# Surrogate-model predictions for possibly hypothetical materials

Formula; Space group; Functional; low-frequency dielectric constant
BaB5O7Cl3; Cmc2_1; ML-r²SCAN; 5.18
In3Zn2Na3O8; R-3m; ML-r²SCAN; 11.1
SnBe5Dy2Te8Se2; P-1; ML-r²SCAN; 15.1
Zr2K2O5; Pnna; ML-r²SCAN; 15.6
calcium zirconium borate; Pm; ML-r²SCAN; 10.9
SrMg2Tl2AsP3; P-1; ML-r2SCAN+rVV10; 21.5
KNa5(PO4)2; P21; ML-r²SCAN; 6.48
Fe3Ba2F10; P2_1/c; ML-r2SCAN+U and HSE06; 10.3